Surrogate-model predictions

[surrogate hybrid DFT (HSE06)] 4H-SiC in P63mc, H on Si's site next to Te on C's site: pairing energy (> 0 is attractive) for (H_Si–Te_C)′ from H_Si′′ + Te_C• = 4.78 eV
[ML-estimated hybrid DFT (HSE06)] monoclinic HfO₂, Zr_Hf–Hᵢ pair: pairing energy (> 0 is attractive) for neutral defects = 0.21 eV
[ML-predicted hybrid DFT (HSE06)] θ-Al2O3 in C2/m, La on Al's site next to Ni on Al's site: pairing energy (> 0 is attractive) for (La_Al–Ni_Al)• from La_Al× + Ni_Al• = 0.54 eV
[ML-estimated hybrid DFT (HSE06)] wurtzite GaN, Be_Ga–Mo_Ga pair: pairing energy (> 0 is attractive) for Fermi level at the valence band maximum = 1 eV